Surrogate-model predictions for known or invented materials (not first-principles results):

amorphous Si47Ca28Al25 oxide
functional: ML-r2SCAN+rVV10
remark: a learned potential made the glass
Young's modulus: 77 GPa

amorphous Ni59Co30B11
functional: ML-r2SCAN
remark: a learned potential made the glass; the modulus is about 15% above a fully relaxed glass's
Young's modulus: 136 GPa

amorphous Y34Si29Hf26Ta11 oxide
functional: ML-r2SCAN+rVV10
remark: a learned potential made the glass
Young's modulus: 104 GPa

amorphous Zr21.7Al6.5Hf6.2O65.6
functional: ML-r2SCAN+rVV10
remark: a learned potential made the glass
Young's modulus: 144 GPa

amorphous Si82N11Zr7 oxynitride with 55% N
functional: ML-r2SCAN+rVV10
remark: a learned potential made the glass
Young's modulus: 172 GPa

amorphous cobalt-zirconium (67 at.% Co and 33 at.% Zr)
functional: ML-r2SCAN
remark: a learned potential made the glass; the modulus is about 15% above a fully relaxed glass's
Young's modulus: 117 GPa

amorphous Sb45Ge14Se24Ti17
functional: ML-r2SCAN+rVV10
remark: a learned potential made the glass
Young's modulus: 38.9 GPa

amorphous Mg35.2Zn9.3In4.4O51.1
functional: ML-r2SCAN+rVV10
remark: a learned potential made the glass
Young's modulus: 117 GPa

amorphous silicon-antimony-selenium (10 at.% Si, 26 at.% Sb and 64 at.% Se)
functional: ML-r2SCAN+rVV10
remark: a learned potential made the glass
Young's modulus: 16.4 GPa

amorphous Si0.16B0.147C0.693:H (25 at.% H, density 2.359 g/cm³)
functional: ML-r2SCAN+rVV10
remark: a learned potential made the glass
Young's modulus: 215 GPa

amorphous zirconium-silicon-phosphorus (82 at.% Zr, 8 at.% Si and 10 at.% P)
functional: ML-r2SCAN
remark: a learned potential made the glass; the modulus is about 15% above a fully relaxed glass's
Young's modulus: 97 GPa

amorphous silicon-tellurium-selenium (37 at.% Si, 39 at.% Te and 24 at.% Se)
functional: ML-r2SCAN+rVV10
remark: a learned potential made the glass
Young's modulus: 17.3 GPa

amorphous La64Si30Hf6 oxide
functional: ML-r2SCAN+rVV10
remark: a learned potential made the glass
Young's modulus: 81 GPa

amorphous B34.8Hf4.3O60.9
functional: ML-r2SCAN+rVV10
remark: a learned potential made the glass
Young's modulus: 41.7 GPa

amorphous Hf91Ge9 oxide
functional: ML-r2SCAN+rVV10
remark: a learned potential made the glass
Young's modulus: 144 GPa

amorphous C:H (33 at.% H, density 2.469 g/cm³)
functional: ML-r2SCAN+rVV10
remark: a learned potential made the glass
Young's modulus: 380 GPa

amorphous Ti72Si15Bi13 oxide
functional: ML-r2SCAN+rVV10
remark: a learned potential made the glass
Young's modulus: 99 GPa

amorphous SiC0.133N0.072 (density 2.484 g/cm³)
functional: ML-r2SCAN+rVV10
remark: a learned potential made the glass
Young's modulus: 141 GPa

amorphous Zr75Ta16Si9 oxide
functional: ML-r2SCAN+rVV10
remark: a learned potential made the glass
Young's modulus: 125 GPa

amorphous Nb10.9W10.4Si6.7O71.9
functional: ML-r2SCAN+rVV10
remark: a learned potential made the glass
Young's modulus: 43.9 GPa

amorphous Sn17.3In15Mg5.3O62.4
functional: ML-r2SCAN+rVV10
remark: a learned potential made the glass
Young's modulus: 120 GPa

amorphous niobium-germanium-selenium (22 at.% Nb, 39 at.% Ge and 39 at.% Se)
functional: ML-r2SCAN+rVV10
remark: a learned potential made the glass
Young's modulus: 48.6 GPa

amorphous Ge48As11Te41
functional: ML-r2SCAN+rVV10
remark: a learned potential made the glass
Young's modulus: 32.3 GPa

amorphous cobalt-silicon-boron (10 at.% Co, 79 at.% Si and 11 at.% B)
functional: ML-r2SCAN
remark: a learned potential made the glass; the modulus is about 15% above a fully relaxed glass's
Young's modulus: 108 GPa